Estimates from a network trained on simulations for materials that may not exist (not calculations):

Q: What does ML-HSE06 give for YbI2 (Pnnm)?
A: The estimated least direct gap is 3.07 eV.

Task: estimate the ML-HSE06 result for Li7Cl6Br (R3).
Answer: estimated least direct gap 6.95 eV

Task: estimate the ML-r2SCAN result for Sr2GeO4 (P2_1/c).
Answer: estimated least direct gap 4.48 eV

Q: What does ML-HSE06 give for Rb2Tl2GePt5Se9 (P3_121)?
A: The estimated least direct gap is 1.62 eV.